Task: estimate the ML-DFT-r2SCAN result for ScYGdSbO7 [Imma, No. 74].
Answer: effective mass (holes) 1.4 m0

Q: What does ML-HSE06+SOC give for In0.5Al0.5As/In0.25Al0.6875Ga0.0625As on InP(001) (remark: this method failed a lab check)?
A: The conduction-band offset (In0.25Al0.6875Ga0.0625As minus In0.5Al0.5As) is 0.3 eV.

Task: estimate the ML-DFT-r2SCAN result for BaSr2Ga2Ge2 [C2/m].
Answer: bare plasma frequency ω_pl 2.3 eV

Task: estimate the ML model of a dielectric-dependent hybrid+SOC result for the LaLu0.25Al0.75O3/CaTiO3 interface on a (001) PbTiO3 substrate (remark: this method failed a lab check).
Answer: conduction-band offset (CaTiO3 minus LaAl0.75Lu0.25O3) -2.4 eV

Task: estimate the ML-DFT-HSE06 result for Ca2N2I [C2/c, No. 15].
Answer: predicted bandgap energy 0.8 eV

Task: estimate the ML-DFT-HSE06 result for Ca14Si6SeN3 [R-3m, No. 166].
Answer: predicted bandgap energy 0.0 eV

Task: estimate the ML-DFT-r2SCAN result for CoMn3Nb2 [R-3m, No. 166].
Answer: formation enthalpy -0.1 eV/atom

Task: estimate the ML-r²SCAN+rVV10 result for monolayer InSe on a TaN(100) electrode.
Answer: unrelaxed work of separation W_sep 2.6 J m-2

Q: What does ML-r²SCAN+rVV10 give for Se-Ge-In glass (12 at.% Ge and 5 at.% In, balance Se) (remark: a learned potential made the glass)?
A: The ρ is 4.4 g cm⁻³.

Q: What does ML-r²SCAN on a learned potential's paths give for Se vacancy migration in Ac9BaGe2Se8 [P4/nmm, No. 129] (path: the easiest)?
A: The E_m is 2.3 eV.

Task: estimate the ML-r²SCAN+rVV10 result for bilayer SrTeO3 (remark: this method failed a lab check).
Answer: work of separation 0.36 J m-2

Task: estimate the ML-r²SCAN+U and HSE06 result for Mo2FeFrO8 [P-3, No. 147].
Answer: static ε_r 8